Neural-network predictions for possibly hypothetical materials:

Calculations on the In(101)/TaN-terminated Ta₂N(11−21) interface with ML-r²SCAN+rVV10 (remark: this method failed a lab check) yield a work of separation (WoS) of 2.30 J m⁻².